Properties predicted by machine learning for real and hypothetical materials (not first-principles results)

When a-BaO-Ta$_2$O$_5$-Al$_2$O$_3$ (molar ratio 64.9:27.7:7.4) is calculated with ML-r2SCAN with HSE06's shift (remark: a learned potential made the glass; this method failed a lab check), the estimated Tauc gap is 5.30 eV.
We ran ML-r2SCAN with HSE06's shift on amorphous Si42Ti34La24 oxide (remark: a learned potential made the glass; this method failed a lab check) and found that its estimated Tauc gap is 4.49 eV.
We ran ML-r2SCAN with HSE06's shift on a-TiO$_2$-B$_2$O$_3$-P$_2$O$_5$ (molar ratio 64.9:23.6:11.5) (remark: a learned potential made the glass; this method failed a lab check) and found that its estimated Tauc gap is 4.28 eV.
When amorphous Sb29Ge17Te54 is calculated with ML-r2SCAN with HSE06's shift (remark: a learned potential made the glass; this method failed a lab check), the estimated Tauc gap is 0.55 eV.
When a-Al$_2$O$_3$-ZnO-SnO$_2$ (molar ratio 22.7:42.9:34.4) is calculated with ML-r2SCAN with HSE06's shift (remark: a learned potential made the glass; this method failed a lab check), the estimated Tauc gap is 3.00 eV.
When amorphous Tm49Ta43Si8 oxide is calculated with ML-r2SCAN with HSE06's shift (remark: a learned potential made the glass; this method failed a lab check), the estimated Tauc gap is 4.99 eV.
We ran ML-r2SCAN with HSE06's shift on amorphous Nb oxynitride with 75% N (remark: a learned potential made the glass; this method failed a lab check) and found that its estimated Tauc gap is 2.71 eV.
When amorphous SiO$_2$/ZrO$_2$-doped HfO$_2$ (19 mol% SiO$_2$ and 5 mol% ZrO$_2$) is calculated with ML-r2SCAN with HSE06's shift (remark: a learned potential made the glass; this method failed a lab check), the estimated Tauc gap is 5.58 eV.
We ran ML-r2SCAN with HSE06's shift on amorphous Ti10S48Te42 (remark: a learned potential made the glass; this method failed a lab check) and found that its estimated Tauc gap is 0.77 eV.
We ran ML-r2SCAN with HSE06's shift on amorphous Mo45Sn21Zn17Si17 oxide (remark: a learned potential made the glass; this method failed a lab check) and found that its estimated Tauc gap is 3.98 eV.
We ran ML-r2SCAN with HSE06's shift on a-Se$_{48}$Si$_{24}$Ga$_{21}$Ge$_7$ (remark: a learned potential made the glass; this method failed a lab check) and found that its estimated Tauc gap is 1.41 eV.
We ran ML-r2SCAN with HSE06's shift on amorphous Zn57Mo27W10Ga6 oxide (remark: a learned potential made the glass; this method failed a lab check) and found that its estimated Tauc gap is 3.86 eV.